To the reader: each result here is what a machine-learned model estimates the named functional would give, not a calculation or measurement. Some random noise has been added.

Result for an interstitial Pd atom at the buried interface of Re-covered Si(111) (remark: an idealized interface), surrogate DFT (r2SCAN) level, bulk-to-interface transfer energy (dopant energy at the best interface site minus that in the semiconductor): about -1.9 eV.
In surrogate DFT (r2SCAN), the segregation energy per dopant atom associated with interstitial Pt at the interface that Si(100) forms with a-Ta<sub>0.7</sub>Ga<sub>0.3</sub>O<sub>2.2</sub> (remark: an idealized interface; a learned potential made the glass) is -1.27 eV.
Note that the surrogate DFT (r2SCAN) interface segregation energy (referenced to the dopant inside the semiconductor, negative if the best interface site attracts it) for the Na_i defect at the Si(111) face beneath a layer of TiAl<sub>3</sub> (remark: an idealized interface) is about -2.2 eV.
Q: What is the surrogate DFT (r2SCAN) interface segregation energy (referenced to the dopant inside the semiconductor, negative if the best interface site attracts it) for a-Y<sub>0.8</sub>Ta<sub>0.2</sub>O<sub>1.7</sub> on SiGe<sub>3</sub>(001) with one O atom in an interstitial position at the interface (remark: an idealized interface; a learned potential made the glass)? A: about -1.2 eV.
Checked the surrogate DFT (r2SCAN) segregation energy (dopant energy at the best interface site minus that inside the semiconductor) for the Nb<sub>3</sub>Ga/Ge(110) interface with one P atom in place of a host Ge atom (remark: an idealized interface) and got about -1.9 eV.
What does surrogate DFT (r2SCAN) give for the dopant segregation energy (positive if the dopant prefers the semiconductor interior to every interface site) of a single Cr interstitial at an interface site in the HfGe<sub>2</sub>/Si(100) stack (remark: an idealized interface)? -2.2 eV.
With exchange and correlation described by surrogate DFT (r2SCAN), the bulk-to-interface segregation energy for the a-Al<sub>2</sub>O<sub>3</sub>/Si<sub>3</sub>Ge(001) interface with a substitutional Ga atom (remark: an idealized interface; a learned potential made the glass) is 0.0 eV.
Using surrogate DFT (r2SCAN), we find that the segregation energy (negative when the best interface site is more stable than a site inside the semiconductor) for substitutional In at the boundary between Si(111) and a film of BaGe (remark: an idealized interface) is about -1.2 eV.
Property: segregation energy (minimum dopant energy over interface sites minus its energy within the semiconductor); system: As at a site normally held by Si at the Si(111) face beneath a layer of PtSn (remark: an idealized interface); surrogate DFT (r2SCAN) value: about -0.9 eV.
For NiGa (CsCl type) on Si(100) with the Co interstitial at the interface (remark: an idealized interface), the surrogate DFT (r2SCAN) segregation energy per dopant atom is -1.9 eV.
Method: surrogate DFT (r2SCAN); property: dopant segregation energy (positive if the dopant prefers the semiconductor interior to every interface site); structure: an interface between a-Sc<sub>0.9</sub>Si<sub>0.1</sub>O<sub>1.55</sub> and Ge(100) containing the Mn_i defect (remark: an idealized interface; a learned potential made the glass); value: about -0.94 eV.
For an extra N atom between lattice sites at an interface site in the a-La<sub>2</sub>O<sub>3</sub>/Si(100) stack (remark: an idealized interface; a learned potential made the glass), surrogate DFT (r2SCAN) gives the interfacial dopant segregation energy as -1.40 eV.
For reference, the surrogate DFT (r2SCAN) segregation energy (best interface site versus semiconductor bulk, negative values favour pile-up) for a single Si atom replacing Ge at the interface of Na on Ge(110) (remark: an idealized interface) is about -0.1 eV.
For an interface between NiGe and Si(100) containing interstitial F (remark: an idealized interface), the surrogate DFT (r2SCAN) interfacial dopant segregation energy is about -1.6 eV.
Within surrogate DFT (r2SCAN), the segregation energy (minimum dopant energy over interface sites minus its energy within the semiconductor) for Bi on a host lattice site at the interface of Ge(111) with an overlayer of Y (remark: an idealized interface) comes to about -1.4 eV.
The surrogate DFT (r2SCAN) value of the best-site segregation energy (interface minus semiconductor interior) for one Ta atom in an interstitial position at an interface site in the NiGe/Si(100) stack (remark: an idealized interface) is -1.9 eV.
Estimated interface segregation energy for the Zn_Si substitutional defect at the La/Si(110) interface (remark: an idealized interface) (surrogate DFT (r2SCAN)): about -2.1 eV.
When an extra Zr atom between lattice sites at the plane of contact between Gd<sub>3</sub>Si<sub>5</sub> and Ge(110) (remark: an idealized interface) is treated with surrogate DFT (r2SCAN), the segregation energy per dopant atom is -4.7 eV.
